These calculated values have been blurred a little, so none is exact.

Property: Eb (neutral defects, positive if bound); system: Fe_Ga–Mg_Ga in gallium nitride; approximate HSE06 value: about 0.1 eV.
If approximate HSE06 is used for Ca on Hf's site in monoclinic HfO2 (P21/c), the resulting metastable double acceptor level (-/2-) below Ec is about 4.66 eV.
We consider SiO2(001) (P4_12_12) deposited on polar orthorhombic ZrO2(100), for which the approximate r2SCAN+rVV10 work of interfacial separation is 3.27 J/m².
The approximate r2SCAN number for the change in the band discontinuities (Si0.75Ge0.25 minus silicon) of a substitutional Pb impurity (Ge or Si site) at the Si0.75Ge0.25-on-Si(001) interface (1.69×10¹⁴ per cm²) (remark: the alloy is an ordered stand-in) is about 0.0 eV.
For the junction between InGaP (In content 87.5%) and InGaP (In content 68.75%) grown on In0.6875Ga0.3125P(001), we find the approximate HSE06 + SOC conduction band step from In0.875Ga0.125P to In0.6875Ga0.3125P to be about 0.14 eV.
For Al- or In-site Sn at the In0.5Al0.5As-on-InP(001) interface (1.43×10¹⁴ per cm²), the approximate r2SCAN segregation energy E_seg from the InP interior is about -0.13 eV.
In approximate HSE06, the max. ETS over solute jumps associated with titanium-vacancy-assisted migration of titanium-site silicon in anatase titanium dioxide (I4_1/amd, 4- charge state) is about 1.2 eV.
For the work of adhesion W_adh for rigid separation of monolayer MoSi2N4 on Pt(111), approximate r2SCAN+rVV10 yields 0.47 J/m².
